About these data: all values are estimated by a machine-learned model of the named method and are neither calculated nor measured. Some random noise has been added.

Result for an extra Pd atom between lattice sites at an interface site in the Pt2Ge/Si(001) stack (remark: an idealized interface), estimated r2SCAN level, best-site segregation energy: -1.4 eV.
With the estimated r2SCAN functional, the interfacial segregation energy for the Er5Si3/Si(001) heterointerface hosting substitutional S on the Si site (remark: an idealized interface) works out to -2.8 eV.
The estimated r2SCAN value of the segregation energy for an interface between CuAl2 and Ge(110) containing the Ru_i defect (remark: an idealized interface) is -3.88 eV.
With exchange and correlation described by estimated r2SCAN, the segregation energy (final minus initial energy as the dopant leaves the semiconductor interior for the best interface site) for interstitial S at the boundary between Si(111) and a film of ErBi (remark: an idealized interface) is -3.6 eV.
As for Cr at an interstitial site at the Si(110) face beneath a layer of Ti2Pd (relaxed from COD 1522585) (remark: an idealized interface), the energy of segregation (dopant at the optimal interface site minus dopant in the semiconductor) with estimated r2SCAN comes out at about -1.9 eV.
In estimated r2SCAN, the bulk-to-interface segregation energy associated with the TiSi/Ge(110) heterointerface hosting Al substituting for Ge (remark: an idealized interface) is -0.87 eV.
Here the minimum segregation energy (interface minus semiconductor interior, at the most favourable site) for one Na atom in an interstitial position where a-Nb2O5 meets Si(001) (remark: an idealized interface; a learned potential made the glass) is given by estimated r2SCAN as about -3.5 eV.
Property: energy of segregation (dopant at the optimal interface site minus dopant in the semiconductor); system: a substitutional Al atom at the buried interface of Hf2Au-covered Ge(110) (remark: an idealized interface); estimated r2SCAN value: -0.3 eV.
The estimated r2SCAN functional places the segregation energy per dopant atom for the Sn-on-Si substitution at the interface of Si(111) with an overlayer of Mo3P (remark: an idealized interface) at -0.2 eV.
In the case of the Sc (hcp)/Ge(111) heterointerface hosting the Pt interstitial (remark: an idealized interface), the interfacial segregation energy from estimated r2SCAN is -3.36 eV.
Estimated r2SCAN predicts the dopant segregation energy (positive if the dopant prefers the semiconductor interior to every interface site) for an interstitial Ta atom at the Si(001) face beneath a layer of a-Al0.6Nd0.4O1.5 (remark: an idealized interface; a learned potential made the glass) to be 0.36 eV.
For the bulk-to-interface transfer energy (dopant energy at the best interface site minus that in the semiconductor) for one N atom in place of a host Si atom at the interface of Pt on Si(110) (remark: an idealized interface), the estimated r2SCAN value is -2.54 eV.
For a single N atom replacing Si at the TiPt3/Si(110) interface (remark: an idealized interface), we find the estimated r2SCAN interfacial segregation energy to be about -2.5 eV.
For CuTe (relaxed from COD 1526237) on Si(110) with the Mg_Si substitutional defect at the interface (remark: an idealized interface), estimated r2SCAN gives the interface segregation energy (lowest-energy interface site minus semiconductor bulk site) as about -2.8 eV.
For the interfacial segregation energy (energy at the preferred interface site, taking the semiconductor interior as zero) for substitutional Al at the Ge(111) face beneath a layer of VSn2 (relaxed from COD 1528218) (remark: an idealized interface), the estimated r2SCAN value is -0.9 eV.
